| Compound | Space group | Case | Theory | Remark | Result |
|---|---|---|---|---|---|
| C1 Ca1 Cu1 Ge1 O6 | R-3 | - | ML-HSE06 hybrid DFT | - | predicted band gap 3.9 eV |
| mercury(II) iodate | Pca21 | - | ML-HSEsol | - | electronic permittivity 4.2 |
| F-43m BN(110) on I4mm BaSrTi2O6(100) [perovskite (110)] | - | - | ML-r2SCAN+rVV10 | this method failed a lab check | work of separation 1.5 J/m² |
| Li1 Pd1 Zn2 | Fm-3m | (221) face | ML-r2SCAN meta-GGA | - | surface energy 1.2 J/m2 |
| CaSnxTi1−xO3 (x = 0.5)–SrZrO3 heterointerface (substrate: Ba0.5Pb0.5Sn0.5Ti0.5O3(001)) | - | - | an ML model of a dielectric-dependent hybrid+SOC | this method failed a lab check | hole barrier from the first layer into the second 0.2 eV |
| pyrochlore Pr2Ir2O7 | - | Pr–Ir antisite pair, charge: 0 | ML-r2SCAN meta-GGA | - | energy to exchange two nearby atoms 3.5 eV |
| Ca2MnBi2O7 | P-421m | - | ML-r2SCAN+U | - | mean linear thermal expansion at 300 K 9 ppm/K |
| In0.8125Ga0.1875As0.6875P0.3125/Al0.9375Ga0.0625As0.375Sb0.625 on InP(001) | - | - | ML-HSE06+SOC | this method failed a lab check | electron barrier from the first layer into the second 0.9 eV |
| single-layer TiS3 contacted by HfN (100) | - | - | ML-r2SCAN+rVV10 with HSE06 band edges | this method failed a lab check | electron barrier 0.1 eV |
| Be(0001) on ThO2(111) (fluorite structure) | - | - | ML-r2SCAN+rVV10 with HSE06 band edges | - | electron barrier 2.7 eV |
| a-SiO2/a-HfO2 heterostructure with a ternary oxide interlayer of 50 cation% Sc and 50 cation% Tl | - | - | ML-r2SCAN meta-GGA | a learned potential made the glass; this method failed a lab check; the HfO2 is largely crystalline | threshold shift -0.71 V |
| AlxGa1−xN (x = 0.75)–InxGa1−xN (x = 0.125) heterointerface (substrate: GaN(10−10)) | - | - | ML-HSE06+SOC | this method failed a lab check | hole barrier from the first layer into the second -0.5 eV |
| amorphous Se71Zr19Ga10 oxide | - | - | ML-r2SCAN+rVV10 | a learned potential made the glass | Young's modulus 48 GPa |
| C13H13GeO5 | Pc | - | ML-r2SCAN+rVV10 | - | hole mass 7 m_e |
| β-bismuth niobate | - | H_i | ML-HSE06 hybrid DFT | further charges may be stable | transition level above valence band (0/-1) 3.5 eV |
| Cs3Ti3P7S25 | P63 | neutral Cs vacancy, Cs-rich | ML-r2SCAN+rVV10 | - | formation energy 4.6 eV |
| Zn0.1875Cd0.8125Se/Hg0.4375Cd0.125Mg0.4375Se on InP(001) | - | - | ML-HSE06+SOC | this method failed a lab check | hole barrier from the first layer into the second 0.0 eV |
| Zr3NbN4 | R-3m | (01-15) surface | ML-DFT (PBEsol) | - | surface energy 2.0 J/m2 |
| Ag1 K3 Se2 | R-3c | - | ML-HSE06 hybrid DFT | - | predicted band gap 3.0 eV |
| Ta | Im-3m | dilute Sr solute | ML-r2SCAN meta-GGA | - | heat of solution from its element 4.2 eV |
| Al2 Zr3 | P42/mnm | (110) face | ML-r2SCAN meta-GGA | - | surface energy 1.9 J/m2 |
| KxAg1−xNbO3 (x = 0.5)–KTaxSb1−xO3 (x = 0.25) heterointerface (substrate: La0.5Bi0.5ScO3(001)) | - | - | an ML model of a dielectric-dependent hybrid+SOC | this method failed a lab check | hole barrier from the first layer into the second 0.7 eV |
| As3 Ga1 Hg1 Si5 | P1 | - | ML-r2SCAN meta-GGA | - | shear modulus 49 GPa |
| NbCrN/diamond (110) metal-semiconductor junction | - | - | ML-r2SCAN with HSE06 band edges | this method failed a lab check | electron barrier 4.3 eV |
| Ca1 Cu1 F4 | I4/mcm | - | ML-HSE06 hybrid DFT | - | electronic permittivity 2.3 |
| Ge1−xSnx (x = 0.125)–Si0.59375Ge0.34375Sn0.0625 heterointerface (substrate: Si0.75Ge0.25(001)) | - | - | ML-HSE06+SOC | this method failed a lab check | electron barrier from the first layer into the second -0.2 eV |
| gallium(III) nitride | P63mc | Si_N | an ML model of the study of a defect (r2SCAN, against HSE06's band edges) | further charges may be stable | defect's formation energy in mid-gap, under the growth that favours it 6.5 eV |
| Ca3 Ga1 N3 | P63/m | (0001) face | an ML model of the study of adsorption in HSE06+D4 (starting from r2SCAN+rVV10's structures) | - | adsorption energy of S by HSE06+D4 -0.8 eV |
| F10 K4 Zn3 | I4/mmm | (310) face | ML-r2SCAN meta-GGA | - | ionization potential 6.2 eV |
| Al1 K1 Se2 | I-42d | K_i | ML-DD-RSH-CAM | further charges may be stable | transition level above valence band (+1/0) 4.2 eV |
| Ga1 P2 Rb1 Si7 | P21/m | temperature: 300 | ML-r2SCAN meta-GGA | - | mean lattice thermal conductivity with one isotope of each element at 300 K by the Boltzmann equation in r2SCAN 10 W/(m K) |
| Ge impurity in W at T = 450 K | - | - | ML-r2SCAN meta-GGA | - | free energy of segregation to grain boundaries -1.5 eV |